| Formula | Space group | System | Method | Remark | Result |
|---|---|---|---|---|---|
| Cr2Se2BrF | Pmm2 | - | ML-r²SCAN+rVV10 | - | me*[001] 9.2 m₀ |
| Ba2GeF6 | Ima2 | - | ML-DFT (r2SCAN) | - | effective longitudinal optical phonon frequency 38.1 meV |
| BeW6O12 | R-3 | - | ML-DFT (r2SCAN) | - | αe 35.7 Å³ per formula unit |
| KGeOF3 | P21/c | - | ML-r²SCAN shifted to the HSE06 gap | - | real part of the complex refractive index at 589 nm 1.49 |
| Tl2TeI2Cl4 | I4/m | - | ML-r²SCAN+rVV10 | - | in-plane electron effective mass m*ab 1.16 m₀ |
| Y3Mg3Ag2Au | P-62m | - | ML-DFT (r2SCAN) | - | elastic modulus c12 49 GPa |
| YbRh2P2 | I4/mmm | - | ML-DFT (r2SCAN) | - | daylight transmission at 10 nm thickness 29.9 % |
| CuPd4Zn5 | P4/mmm | - | ML-DFT (r2SCAN) | - | transverse wave speed cT 2.23 km s⁻¹ |
| LaB6–Ga2AsSb (001) interface | - | - | ML-r²SCAN with HSE06 band edges | this method failed a lab check | hole barrier height 0.35 eV |
| AlSe2 | P21/c | - | ML-r²SCAN+rVV10 shifted to the HSE06 gap | - | static index of refraction (electronic only) 2.39 |
| Se18H38S4O8 | Cmc21 | - | ML-r²SCAN+SOC | - | VB spin-splitting coefficient α 0.1108 eV Å |
| CrOs3P3O9N | P213 | - | ML-r²SCAN+U | - | energy separation to the next valence band of the same spin 0.000 eV |
| Mg2Ge2H5Rh7 | C2/m | - | ML-DFT (r2SCAN) | - | atomisation energy per atom 4.10 eV atom⁻¹ |
| CuNbS3 | Pnma | Hf on Nb's site, in the growth that favours it most | ML-r²SCAN with HSE06 band edges | further charges may be stable | energy of formation for net charge +2 with the electron chemical potential at the VBM 1.14 eV |
| Nb10Ca5Si7Ge4 | Cmce | - | ML-DFT (r2SCAN) | - | imaginary part of the interband dielectric function at 3 eV 14.2 |
| orthorhombic CuSrO2 | - | - | ML-DFT (r2SCAN) | - | magnetic energy difference ΔE = E_other − EFM (lowest-energy other order) -103 meV per magnetic atom |
| WCr3O7 | P21/m | - | ML-r²SCAN shifted to the HSE06 gap | - | optical absorption edge at 10 μm⁻¹ (direct transitions only) 2.45 eV |
| Ga2In6Al3Te3 | C2 | - | ML-DFT (r2SCAN) | - | ρλ figure of merit along the worst transport axis 52 ×10⁻¹⁶ Ω m² |
| Co2LaSbC | Cmcm | - | ML-DFT (r2SCAN) | probably metallic, and in good metals electrons carry most of the heat | theoretical minimum κL 0.90 W m⁻¹ K⁻¹ |
| ThKSbO | P4/nmm | - | ML-r²SCAN shifted to the HSE06 gap | - | n (E ∥ c, λ = 589 nm) 2.98 |
| Cu3Ba3P2S8 | P1 | - | ML-DFT (r2SCAN) | - | me* (DOS) 1.93 m₀ |
| AuBeF5 | C2/c | - | ML-r²SCAN+U shifted to the HSE06 gap | - | ideal PCE at 0.5 μm absorber thickness (direct transitions only) 0.2 % |
| Ga2SbSe4(0001) surface | P3m1 | - | ML-r²SCAN+rVV10 | - | predicted band gap at the surface 0.88 eV |
| FeNaGeO4 | Imma | - | ML-r²SCAN+U | - | energy separation to the next conduction band of the same spin 0.02 eV |